Estimated by a model fitted to DFT

Within ML-predicted r2SCAN+rVV10, a NbGa$_3$ (112)/rhombohedral MoS$_2$ (0001) junction (remark: this method failed a lab check: work of separation) is found to have a W$_{sep}$ of 0.6 J m-2. the AgMg (110)/YPO$_4$ (100) interface was studied in ML-predicted r2SCAN+rVV10 (remark: this method failed a lab check: a work of adhesion's change between two substrates), where its W$_{sep}$ equals 0.71 J m-2.